ML-r2SCAN+U gives trigonal FeO6TeY in P-31c, #163 (remark: without LO-TO splitting) a highest zone-center phonon of 735 cm⁻¹.
ML-GGA-PBEsol gives rhombohedral C4MnW3 in R-3m, #166 a phonon-limited resistivity at 300 K of 45 μΩ cm.
ML-r²SCAN gives tetragonal Ba2F2MgP2Zn in P4/nmm, #129 a hole mass of 0.8 m_e.
ML-r²SCAN predicts that tetragonal Ca3In7NiPt2Sr2 in P-4m2, #115 has a plasma frequency of 3.7 eV.
ML-DD-RSH-CAM gives the V(O) defect in triclinic aluminum arsenate (AlAsO4) in P-1, #2 (remark: further charges may be stable) a transition level above valence band (+1/0) of 3.4 eV.
ML-r²SCAN predicts that the (111) facet of cubic Co2InY in Fm-3m, #225 has an adsorption energy of O by r2SCAN of -2.2 eV.
ML-r2SCAN with HSE06 band edges predicts that Fe3Pt on Si(001) (remark: this method failed a lab check) has an electron barrier of 0.6 eV.
ML-r²SCAN gives the neutral V(O) defect in cubic Cu3O6W in Pa-3, #205 (O-rich chemical potentials) a formation energy of 2.8 eV.
ML-HSE06+SOC predicts that the interface of AlP1−xSbx (x = 0.5625) with InxGa1−xAs (x = 0.5625) (substrate: AlAs0.6875Sb0.3125(001)) (remark: this method failed a lab check) has a hole barrier from the first layer into the second of -0.1 eV.
an ML model of a dielectric-dependent hybrid+SOC predicts that the interface of β-(AlxIn1−x)2O3 (x = 0.75) with β-AlGaO3 (substrate: β-Al0.5In0.25Ga1.25O3(001)) (remark: this method failed a lab check) has a hole barrier from the first layer into the second of -0.2 eV.
ML-r²SCAN predicts that Na and Si on each other's sites in NaSi5As2 in C2/m (charge: 0) has an energy to exchange two nearby atoms of 2.3 eV.
an ML model of a dielectric-dependent hybrid+SOC predicts that the interface of β-(AlxGa1−x)2O3 (x = 0.375) with β-AlInxGa1−xO3 (x = 0.5) (substrate: β-Al0.75In0.25GaO3(001)) (remark: this method failed a lab check) has a hole barrier from the first layer into the second of -0.1 eV.
ML-r2SCAN+rVV10 gives RbDy2Ag3O5 in P21 a hole mass of 2.3 m_e.
ML-r2SCAN+rVV10 with HSE06 band edges predicts that trigonal Sb2Te(0001)/hexagonal InGaO3(11-20) (remark: this method failed a lab check) has an electron barrier of 0.8 eV.
ML-r2SCAN+rVV10 predicts that a HfN(100) contact to monolayer ZrNCl has a unrelaxed work of separation of 1.5 J/m².
ML-r²SCAN gives monoclinic BiO3Y in P21/c, #14 (remark: without LO-TO splitting) a highest zone-center phonon of 610 cm⁻¹.
ML-r2SCAN with HSE06's shift predicts that amorphous La39Al39Hf11Si11 oxynitride with 7% N (remark: a learned potential made the glass; this method failed a lab check) has a predicted Tauc gap of 5.0 eV.
ML-r²SCAN gives cubic CeLi3N6U2 in P213, #198 an electron effective mass of 17 electron masses.
ML-r2SCAN+D3 gives non-crystalline aluminum-gallium-selenium-sulfur (13 at.% Al, 4 at.% Ga, 21 at.% Se and 62 at.% S) (remark: a learned potential made the glass) a formation energy of -0.3 eV/atom.
ML-r²SCAN predicts that tetragonal AgCuIn2P4 in I-42m, #121 has a static dielectric constant of 16.
ML-r2SCAN+U predicts that rhombohedral Bi2CoO6Sn in R-3m, #166 has a hole mass of 5 m_e.
ML-r²SCAN predicts that the (100) facet of monoclinic Cr2K2O16Se3Te in P21/c, #14 (from the bulk band edges) has an ionization energy of 7.1 eV.
ML-r²SCAN predicts that Rb2BeGeTe4 in Cc has an electronic permittivity by r2SCAN of 5.9.
ML-r2SCAN+rVV10 with HSE06 band edges gives cubic LuMg(100)/monoclinic Bi2Se3O10(110) (remark: this method failed a lab check) an electron barrier of 1.2 eV.
ML-r2SCAN+U predicts that inverse spinel magnesium indium oxide in P4122, #91 has a shear modulus of 62 GPa.
ML-r²SCAN gives CrCoRuAl in F-43m a predicted band gap of 0.0 eV.
ML-r²SCAN gives the (023) facet of orthorhombic CeCoGe2 in Cmcm, #63 an adsorption energy of OH by r2SCAN of -1.5 eV.
ML-r²SCAN predicts that La7GaIr5Pd in Pmma has a shear modulus of 24 GPa.
ML-r²SCAN predicts that the (001) surface of Gd6Y9Ge10Br3F2 in Immm has a surface energy of 0.3 J/m².
ML-r²SCAN gives the (310) facet of cubic Ag2OPd3 in P4132, #213 a surface energy of 1.2 J/m².
ML-HSE06+SOC gives the interface of InAs0.1875P0.75Sb0.0625 with HgSe (substrate: InP(001)) (remark: this method failed a lab check) a hole barrier from the first layer into the second of -0.1 eV.
ML-r2SCAN+U+rVV10 predicts that the (100) surface of Sr2YCoO5 in P-1 has an ionization energy of 4.3 eV.